Output of a DFT surrogate for possibly hypothetical materials.

Calculations on BaHgCr2O8 (R-3) with ML-HSE06 yield a predicted band gap of 3.58 eV.